Estimates from a network trained on simulations for possibly hypothetical materials (not calculations).

We ran ML-r2SCAN+rVV10 on Fm-3m Ag(110) on P3221 SiO2(10-10) (remark: this method failed a lab check) and found that its W_sep is 1.5 J m⁻².
When Mn7Ni4Al5 in P-43m is calculated with ML-r2SCAN, quasi-harmonic to first order, the α_V/3 at 300 K (r2SCAN) is 15 10⁻⁶/K.
We ran ML-HSE06 hybrid DFT on a substitutional O impurity at the P site (OP) in PtSi3P2 in P1 (remark: further charges may be stable) and found that its (+/0) CTL above the VBM is 0.6 eV.
We ran ML-HSE06 hybrid DFT on I on O's site in Ca5Se4O in Immm (remark: further charges may be stable) and found that its acceptor ionization energy (0/-) is 3.4 eV.
When Ra2Sr3Si3Se11 in P-6 is calculated with ML-r2SCAN+rVV10, the E_f is -1.6 eV/atom.
When BaAg2SnSe3S in P1 is calculated with ML-r2SCAN and r2SCAN+rVV10, the static dielectric constant κ is 13.
We ran ML-r2SCAN+rVV10 on Cu2Sn3O8(TiO3)2(OH)2·4H2O in P-1 and found that its bulk elastic modulus is 67 GPa.
When Cs3VS23 in P4mm is calculated with ML-r2SCAN meta-GGA, the E_f is -0.5 eV/atom.
We ran ML-r2SCAN+rVV10 with HSE06 band edges on monolayer GaSe on a Hf(0001) electrode (remark: this method failed a lab check) and found that its Φ_Bn is 1.6 eV.
When Cs2S2 in Pbam is calculated with ML-r2SCAN+rVV10, quasi-harmonic to first order, the α_V/3 at 300 K (r2SCAN) is 30 10⁻⁶/K.
We ran ML-HSE06 hybrid DFT on Sr3(PO4)2 in P21/c and found that its high-frequency dielectric constant is 2.6.
We ran ML-r2SCAN+rVV10 on amorphous Al53Ni33P7Zr7 oxynitride with 9% N (remark: a learned potential made the glass) and found that its energy of formation is -2.6 eV/atom.
When Ca2ZnSO6 in P21/c (calculated at 300 K) is calculated with ML-r2SCAN meta-GGA, the lattice thermal conductivity without isotope scattering is 4 W/mK.
When a substitutional La impurity at the Ca site (LaCa) in Ca2YPaO6 in R3 is calculated with ML-HSE06 hybrid DFT (remark: further charges may be stable), the (+/0) CTL above the VBM is 4.5 eV.
When a-SiO2/(Ce,Ta)O_x/a-HfO2 (Ce:Ta = 50:50 in the interlayer) is calculated with ML-r2SCAN meta-GGA (remark: a learned potential made the glass; this method failed a lab check; the HfO2 is largely crystalline), the threshold-voltage change (ΔV_TH) is -0.44 V.
When Sc3AgSiSe7 in P63 is calculated with ML-r2SCAN+rVV10, the E_f is -1.3 eV/atom.